formula	symmetry	system	theory	remark	result
monoclinic AsIn8P7	#6	point defect Ge_i	an ML model of the study of a defect (r²SCAN+rVV10, against HSE06's band edges)	further charges may be stable	defect formation energy E_f (EF at midgap, most favorable chemical potentials) 2.7 eV
Cu2HgSiTe2S2	C2	Si vacancy, in the growth that favours it most	ML-r²SCAN with HSE06 band edges	further charges may be stable	formation energy ΔEf with the Fermi level at the center of the bandgap 2.3 eV
benitoite-type BaO9Si4	-	point defect Nb_Si, under the most favorable growth conditions for the defect	ML-r²SCAN with HSE06 band edges	further charges may be stable	formation energy ΔEf with the Fermi level at the center of the bandgap 1.4 eV
triclinic HfO8Zr3	#1	point defect Cl_O, under the most favorable growth conditions for the defect	ML-r²SCAN with HSE06 band edges	further charges may be stable	formation energy ΔEf with the Fermi level at the center of the bandgap 1.0 eV
cubic indium disilicate	#227	point defect Sn_In, under the most favorable growth conditions for the defect	ML-r²SCAN with HSE06 band edges	further charges may be stable	formation energy ΔEf with the Fermi level at the center of the bandgap -0.1 eV
Si	Cmcm	Nb on Si's site	an ML model of the study of a defect (r²SCAN, against HSE06's band edges)	further charges may be stable	defect formation energy E_f (EF at midgap, most favorable chemical potentials) 4.0 eV
K2CuPS4	I-4	K vacancy, in the growth that favours it most	ML-r²SCAN with HSE06 band edges	further charges may be stable	formation energy ΔEf with the Fermi level at the center of the bandgap -0.5 eV
orthorhombic AlC3P13	#18	point defect Va_C, under the most favorable growth conditions for the defect	ML-r²SCAN with HSE06 band edges	further charges may be stable	formation energy ΔEf with the Fermi level at the center of the bandgap 1.2 eV
BaGe2	Pnma	Sb on Ge's site, in the growth that favours it most	ML-r²SCAN with HSE06 band edges	further charges may be stable	formation energy ΔEf with the Fermi level at the center of the bandgap 0.5 eV
rhombohedral InS3Sb	#160	point defect Va_In, under the most favorable growth conditions for the defect	ML-r²SCAN with HSE06 band edges	further charges may be stable	formation energy ΔEf with the Fermi level at the center of the bandgap 0.6 eV
rhombohedral MgSeTeZn	#160	point defect Mg_Te, under the most favorable growth conditions for the defect	ML-r²SCAN+rVV10 with HSE06 band edges	further charges may be stable	formation energy ΔEf with the Fermi level at the center of the bandgap 3.2 eV
Cu2ZnGeS4	I-4	Li on Zn's site, in the growth that favours it most	ML-r²SCAN with HSE06 band edges	further charges may be stable	formation energy ΔEf with the Fermi level at the center of the bandgap 0.0 eV
tetragonal lutetium pyrosilicate	#92	point defect Li_i	an ML model of the study of a defect (r²SCAN, against HSE06's band edges)	further charges may be stable	defect formation energy E_f (EF at midgap, most favorable chemical potentials) 0.1 eV
trigonal K3O6Se2Tl	#147	point defect Sn_K	an ML model of the study of a defect (r²SCAN, against HSE06's band edges)	further charges may be stable	defect formation energy E_f (EF at midgap, most favorable chemical potentials) 2.4 eV
tetragonal Ge3Li3Mg6P23Si3	#82	point defect F_P, under the most favorable growth conditions for the defect	ML-r²SCAN with HSE06 band edges	further charges may be stable	formation energy ΔEf with the Fermi level at the center of the bandgap 1.9 eV
rhombohedral lanthanum oxyfluoride	#166	point defect O_i, under the most favorable growth conditions for the defect	ML-r²SCAN with HSE06 band edges	further charges may be stable	formation energy ΔEf with the Fermi level at the center of the bandgap 0.5 eV